Output of a DFT surrogate for possibly hypothetical materials

With ML-r2SCAN, we obtain for hexagonal MoC3 (space group P63/mmc) a shear elastic modulus of 228 GPa.

Calculations on cubic Mg2Sn(110) with a cubic MgPd(110) overlayer with ML-r²SCAN+rVV10 (remark: this method failed a lab check) yield an interface separation energy of 1.80 J m-2.